Estimates, from a fitted model

Columns: ML-estimated band gap E_g [eV]; ML-estimated bulk modulus [GPa]; ML-estimated high-frequency permittivity
Li3NbS4, 3.12 22.5 4.20
Sc0.1Ga0.6As0.4P0.9, 1.15 70 11.9
P2Se2O9, 4.88 43.3 3.33
K1.25Rb0.75In3CuSe6, 1.67 26.2 5.5
Hf0.6Zr0.4S2, 1.79 37.3 7.2
KYIrO3F2, 1.35 73 3.99
HZnN, 3.06 56 3.55
Bi4S2I2O13, 2.97 55 4.60
LiNiBO3, 4.08 116 3.09
TiAgO2, 2.21 137 7.1
W0.97Ge0.03S2, 2.06 56 11.1
ScAgP1.9Ta0.1Se6, 1.49 32.2 7.5
LiFeBi3S6, 0.62 46.0 11.0
Cs2YbRbCl6, 3.88 18.4 2.49
Cs2Ga7H5O14, 4.82 57 2.86
Lu2GdO4F, 5.85 143 3.68
Rb1.56Ni0.4Ti7.6O16, 2.77 139 4.79
Ta0.05Pt0.95Br3, 0.98 16.6 7.4
Rb2ZrSe3, 1.77 20.6 4.89
As2Cl, 1.93 15.1 6.6
FeAgBr3, 2.89 20.8 4.22
Ca2Mg0.8Ni0.2MoO6, 2.19 134 4.34
Rb2HfZn3S6, 2.89 32.7 4.60
K2Si3, 1.26 24.9 9.2